Values estimated by a neural network (not simulated directly):

When Fr2BrH (space group P4/nmm) is calculated with ML-r2SCAN, the hole mass is 2.73 m_0.
When CsAgMg₂Cl₆ (space group P4/mmm, tetragonal) is calculated with ML-r2SCAN, the hole mass is 1.51 m_0.
We ran ML-r2SCAN+rVV10 on Sn₃TeS₈ (space group R3̄m, rhombohedral) and found that its hole mass is 0.94 m_0.
When Ag7VS6 (space group Cm) is calculated with ML-r2SCAN, the hole mass is 1.22 m_0.
When PrNd3Sb4O16 (space group C2) is calculated with ML-r2SCAN, the hole mass is 5.2 m_0.
When TcBr₄ (space group C2/c, monoclinic) is calculated with ML-r2SCAN+rVV10, the hole mass is 5.8 m_0.
We ran ML-r2SCAN+rVV10 on K₄Rb₃AgCl₈ (space group R3̄m, rhombohedral) and found that its hole mass is 15.8 m_0.
When TlCd₂GaTe₄ (space group I4̄2m, tetragonal) is calculated with ML-r2SCAN+rVV10, the hole mass is 0.51 m_0.
We ran ML-r2SCAN+U on SrLaNiSbO₆ (space group F4̄3m, cubic) and found that its hole mass is 1.63 m_0.
When ZnCd₃H₄Cl₃F₉ (space group I2₁2₁2₁, orthorhombic) is calculated with ML-r2SCAN+rVV10, the hole mass is 5.9 m_0.
When TiP3N6 (space group C2) is calculated with ML-r2SCAN+rVV10, the hole mass is 6.0 m_0.
When LaZnFeZrO₆ (space group Pc, monoclinic) is calculated with ML-r2SCAN+U, the hole mass is 6.0 m_0.